# Learned estimates of DFT results for real and hypothetical materials (not calculations)

ML-HSE06 on a learned potential's paths run on BaVP2O8 (P-1), O vacancy hopping, ion charge: -2, path: the easiest finished: migration barrier = 0.61 eV